Estimates for ideal, clean interfaces

| Crystal | Method | Remark | Result |
|---|---|---|---|
| Imma Zn2SnO4(100) [spinel (110)] on R3m RbIO3(11-20) | ML-r2SCAN+rVV10 | - | work of separation (WoS) 1 J m⁻² |
| Cs₂HgO₂(001) [I4/mmm] on CuFeO₂(011̄2) [R3̄m] | ML-r2SCAN+rVV10 | - | work of separation (WoS) 0.4 J m⁻² |
| P42/mnm V8N(100) on Im-3 IrAs3(110) | ML-r2SCAN+rVV10 | this method failed a lab check: work of separation | work of separation (WoS) 3.8 J m⁻² |
| Ag(100) [Fm3̄m] on YSi(010) [Cmcm] | ML-r2SCAN+rVV10 | - | work of separation (WoS) 1.8 J m⁻² |
| Ba(110)/OsO₂(101) interface | ML-r2SCAN+rVV10 | this method has passed no lab check, and failed one on pairs that react | interfacial cleavage energy 2.4 J m⁻² |
| Fd-3m HfW2(100) on R-3m Ti5Al2C3(0001) | ML-r2SCAN+rVV10 | - | work of separation (WoS) 4.3 J m⁻² |
| R-3m CuInO2(11-20) on Pm-3m SrTiO3(110) | ML-r2SCAN+rVV10 | - | work of separation (WoS) 1.1 J m⁻² |
| Li(110)/Ni₂B(101) interface | ML-r2SCAN+rVV10 | this method has passed no lab check, and failed one on pairs that react | interfacial cleavage energy 2.7 J m⁻² |